ML estimates for known or invented materials (not calculations).

ML-r²SCAN+rVV10 gives glassy Si0.61La0.32Al0.07O0.722N0.722 (remark: a learned potential made the glass) an elastic modulus (E) of 116 GPa.